Machine-learning estimates, not calculations

estimated HSE06 run on 4H-SiC, Cl on C's site next to Zr on C's site (remark: shallow levels aren't counted) finished: transition level below conduction band (+3/+2) = 1.35 eV
ML-predicted HSE06 run on ferroelectric orthorhombic HfO2, Fe at a site normally held by Hf immediately neighbouring a single O vacancy (remark: shallow levels aren't counted) finished: transition level above valence band (-1/-2) = 4.47 eV
estimated HSE06 run on theta-Al2O3 [C2/m], Si on O's site next to Sr on Al's site finished: stabilization energy of the pair in Si_O(-1) + Sr_Al(-1) → Si_O–Sr_Al(-2) = -0.13 eV